Machine-learning estimates, not calculations

{"formula": "TaIr₃(100) (Pm3̄m)/YSi₂(103) (I4₁/amd)", "xc": "surrogate r2SCAN+rVV10", "interfacial work of separation [J m-2]": 5.47}
{"formula": "I4/mmm Y2BiO2(101) on P4/nmm HfSiS(001)", "xc": "surrogate r2SCAN+rVV10", "interfacial work of separation [J m-2]": 0.73}
{"formula": "ZrSi₂(001) (Cmcm)/La(0001) (P6₃/mmc)", "xc": "surrogate r2SCAN+rVV10", "interfacial work of separation [J m-2]": 2.63}
{"formula": "YGe(001) (Cmcm)/Sr₂Nb₅O₉(001) (P4/mmm)", "xc": "surrogate r2SCAN+rVV10", "interfacial work of separation [J m-2]": 1.37}
{"formula": "Im-3m Nb(100) on Fm-3m LaS(100)", "xc": "surrogate r2SCAN+rVV10", "interfacial work of separation [J m-2]": 1.89}
{"formula": "Ti(101̄0) (P6₃/mmc)/LiCl(100) (Fm3̄m)", "xc": "surrogate r2SCAN+rVV10", "remark": "this method failed a lab check: work of separation", "interfacial work of separation [J m-2]": 0.78}
{"formula": "Ni₃Ge(111) (Pm3̄m)/IrGe(001) (Pnma)", "xc": "surrogate r2SCAN+rVV10", "interfacial work of separation [J m-2]": 3.01}
{"formula": "W(110)/wolframite-structured InTaO₄(1̄11) interface", "xc": "surrogate r2SCAN+rVV10", "remark": "this method failed a lab check: a work of adhesion's change between two substrates", "interfacial work of separation [J m-2]": 2.08}
{"formula": "NdZn(100) (Pm3̄m)/Pb(100) (Fm3̄m)", "xc": "surrogate r2SCAN+rVV10", "interfacial work of separation [J m-2]": 2.05}
{"formula": "LaNi₂(100) (Fd3̄m)/K₂Se₃(010) (Cmc2₁)", "xc": "surrogate r2SCAN+rVV10", "remark": "this method failed a lab check: work of separation", "interfacial work of separation [J m-2]": 2.47}
{"formula": "Y₂BiO₂(101) (I4/mmm)/LiNbO₂(0001) (P6₃/mmc)", "xc": "surrogate r2SCAN+rVV10", "remark": "this method failed a lab check: work of separation", "interfacial work of separation [J m-2]": 1.39}
{"formula": "Sc₂C(101̄0) (P3̄m1)/VTc(111) (Pm3̄m)", "xc": "surrogate r2SCAN+rVV10", "interfacial work of separation [J m-2]": 3.29}
{"formula": "Hf₂Si(211) (I4/mcm)/V₂MoO₈(010) (Cmm2)", "xc": "surrogate r2SCAN+rVV10", "remark": "this method failed a lab check: work of separation", "interfacial work of separation [J m-2]": 3.9}
{"formula": "P6/mmm AlB2(0001) on P6/mmm ScB2(0001)", "xc": "surrogate r2SCAN+rVV10", "interfacial work of separation [J m-2]": 4.58}
{"formula": "La(0001) (P6₃/mmc)/YF₃(010) (Pnma)", "xc": "surrogate r2SCAN+rVV10", "remark": "this method failed a lab check: work of separation", "interfacial work of separation [J m-2]": 0.77}
{"formula": "LaH₂(111) (Fm3̄m)/TaSe₃(102̄) (P2₁/m)", "xc": "surrogate r2SCAN+rVV10", "interfacial work of separation [J m-2]": 1.72}
{"formula": "TiSi₂(010) (Cmcm)/TiSi(110) (Pnma)", "xc": "surrogate r2SCAN+rVV10", "interfacial work of separation [J m-2]": 2.95}
{"formula": "P63/mmc Tb(0001) on Fd-3m YRh2(100)", "xc": "surrogate r2SCAN+rVV10", "interfacial work of separation [J m-2]": 3.71}
{"formula": "Pa(101) (I4/mmm)/Gd₂BiO₂(001) (I4/mmm)", "xc": "surrogate r2SCAN+rVV10", "interfacial work of separation [J m-2]": 3.16}
{"formula": "MgAg(110) (Pm3̄m)/YCu₅(101̄0) (P6/mmm)", "xc": "surrogate r2SCAN+rVV10", "interfacial work of separation [J m-2]": 2.12}
{"formula": "Mo₃Al₂C(110) (P4₁32)/RuIn₃(101) (P4₂/mnm)", "xc": "surrogate r2SCAN+rVV10", "remark": "this method failed a lab check: work of separation", "interfacial work of separation [J m-2]": 3.22}
{"formula": "TiRe(110) (Pm3̄m)/Rh(110) (Fm3̄m)", "xc": "surrogate r2SCAN+rVV10", "interfacial work of separation [J m-2]": 5.41}
{"formula": "Zr(101̄0) (P6₃/mmc)/Ni₃Sn₄(100) (C2/m)", "xc": "surrogate r2SCAN+rVV10", "interfacial work of separation [J m-2]": 4.04}
{"formula": "Ni(111)/rock salt-structured TiC(110) interface", "xc": "surrogate r2SCAN+rVV10", "remark": "this method has passed no lab check, and failed one on pairs that react", "interfacial work of separation [J m-2]": 4.84}